{"formula": "C40 NbGe2(0001) on top of scheelite CaWO4(112)", "xc": "ML-r²SCAN+rVV10", "remark": "this method failed a lab check", "interface separation energy [J/m²]": 0.89}
{"formula": "hexagonal Co(0001) on top of rhombohedral NaInSe2(10-11), fit 2", "xc": "ML-r²SCAN+rVV10", "remark": "this method failed a lab check", "interface separation energy [J/m²]": 1.29}
{"formula": "trirutile ZnSb2O6(101) on top of tetragonal CuGaTe2(110)", "xc": "ML-r²SCAN+rVV10", "remark": "this method failed a lab check", "interface separation energy [J/m²]": 0.93}
{"formula": "I4/mmm Gd2BiO2(001) on Pm-3m NdMg(100), fit 3", "xc": "ML-r²SCAN+rVV10", "remark": "this method failed a lab check", "interface separation energy [J/m²]": 2.33}
{"formula": "β-MoTe2(001) on top of tetragonal FePt(001)", "xc": "ML-r²SCAN+rVV10", "remark": "this method failed a lab check", "interface separation energy [J/m²]": 1.70}
{"formula": "Pnnm CaCl2(100) on Pm-3m LaPb3(110)", "xc": "ML-r²SCAN+rVV10", "remark": "this method failed a lab check", "interface separation energy [J/m²]": 0.60}
{"formula": "orthorhombic Ti3B4(001) on top of hexagonal ZnO(11-20)", "xc": "ML-r²SCAN+rVV10", "remark": "this method failed a lab check", "interface separation energy [J/m²]": 2.86}
{"formula": "monoclinic Pd7Se2(001) on top of tetragonal Cu2WS4(001)", "xc": "ML-r²SCAN+rVV10", "remark": "this method failed a lab check", "interface separation energy [J/m²]": 0.91}
{"formula": "I4/m Zr5Te4(110) on Pm-3m PdCu3(111)", "xc": "ML-r²SCAN+rVV10", "remark": "this method failed a lab check", "interface separation energy [J/m²]": 1.72}
{"formula": "P-3m1 CaMg2As2(10-11) on Cm ScAl3N4(010) [wurtzite (11-20)]", "xc": "ML-r²SCAN+rVV10", "remark": "this method failed a lab check", "interface separation energy [J/m²]": 1.06}
{"formula": "tetragonal KAgO(110) on top of hexagonal Mg(10-10)", "xc": "ML-r²SCAN+rVV10", "remark": "this method failed a lab check", "interface separation energy [J/m²]": 1.16}
{"formula": "β′-NbRu(101) on top of W5Ge3(101) [I4/mcm]", "xc": "ML-r²SCAN+rVV10", "remark": "this method failed a lab check", "interface separation energy [J/m²]": 4.35}